Estimates, from a fitted model

For each compound: ML-estimated band gap [eV]; ML-estimated bulk modulus [GPa]
Pb0.89Ag0.11Se: 0.39 48.6
triclinic CaC4F6 (P-1, triclinic): 5.41 18.7
rhombohedral Ba3La0.94Y0.06Nb3O12 (R-3, rhombohedral): 4.12 110
BaTb2O4: 4.72 119
Na2Nb4Se4S19: 1.67 23.0
Ba0.99Mg0.01Ag2SnSe3S: 1.52 34.3
AlP0.82Sb0.18: 1.85 83
In1.96Zn0.04O3: 3.48 178
Ba2LiScB4S10: 2.94 34.6
Mo0.92Sn0.08S0.28Se1.72: 1.44 49.0
MgAsFeO: 0.40 87
tetragonal Sn0.71B0.29O2 (P4_2/mnm, tetragonal): 4.00 195
Bi1.85Sb0.15Te3: 0.17 35.6
Cs3Bi0.48Sb1.52Cl9: 2.82 14.1
Sm4BeCd2S9: 2.56 72
La0.97Nd0.03Cu2O4: 0.83 145
Ca4P2Te0.95O0.05: 1.79 49.7
Al0.5B0.5H3: 4.99 24.7
Ca0.88SSn0.12: 3.24 62
LaOBr0.48Cl0.52: 5.44 66
EuLu1.8Zr0.2Se4: 1.55 61
LiAsCuO4: 3.03 71
Cs6MgGe2Se4S4: 2.71 17.7
Li0.8O0.2SiB6: 2.34 152